Predictions of a model fitted to DFT for real and hypothetical materials (not first-principles results):

We ran ML-r²SCAN+U shifted to the HSE06 gap on NaCo2V3O10 in P21/m, monoclinic and found that its direct-transition absorption onset at α = 10 × 10⁴ cm⁻¹ is 3.8 eV.